Surrogate-model predictions

compound; method; work of separation [J/m²]
Pm-3m YB6(111) on R-3m PdCoO2(0001); surrogate r2SCAN+rVV10; 4.68
NiSb2(010) [Pnnm] covered by Nb5Si3(101) [I4/mcm]; surrogate r2SCAN+rVV10; 2.39